Estimated by a model fitted to DFT

{"compound": "titanium hydride (101) on Zr3Al3C5(0001)", "method": "estimated r²SCAN+rVV10", "work of separation [J/m²]": 1.93}
{"compound": "molybdenum disilicide (101) on nickel subsulfide (21-31)", "method": "estimated r²SCAN+rVV10", "work of separation [J/m²]": 1.77}
{"compound": "zirconium dodecaboride (111) on zirconium diboride (10-11)", "method": "estimated r²SCAN+rVV10", "work of separation [J/m²]": 4.41}
{"compound": "Ti2AlC(0001) on RbHoSe2(0001)", "method": "estimated r²SCAN+rVV10", "remark": "this method failed a lab check: work of separation", "work of separation [J/m²]": 0.36}
{"compound": "YbHg(110) on dicobalt boride (110)", "method": "estimated r²SCAN+rVV10", "work of separation [J/m²]": 3.19}
{"compound": "indium(101) on BaMoO3(100)", "method": "estimated r²SCAN+rVV10", "work of separation [J/m²]": 1.16}
{"compound": "palladium disulfide (001) on monoclinic zirconia(111)", "method": "estimated r²SCAN+rVV10", "work of separation [J/m²]": 0.4}
{"compound": "nickel monosilicide (111) on iron palladium (001)", "method": "estimated r²SCAN+rVV10", "work of separation [J/m²]": 4.24}